Estimates for ideal, clean interfaces

With estimated r2SCAN+rVV10, we obtain for W(110) [Im3̄m] deposited on MoO₃(100) [Pnma] (remark: this method failed a lab check: work of separation) an ideal work of separation (W_sep) of 2.2 J m-2.